Machine-learning estimates, not calculations

{"formula": "film of LiPd (10-11) (P-6m2) on Ti (10-11) (P6_3/mmc)", "xc": "ML-r²SCAN+rVV10", "interfacial work of separation [J m-2]": 3.3}
{"formula": "In(101) on SrO(110) (rock salt structure)", "xc": "ML-r²SCAN+rVV10", "remark": "this method failed a lab check: a work of adhesion's change between two substrates", "interfacial work of separation [J m-2]": 1.31}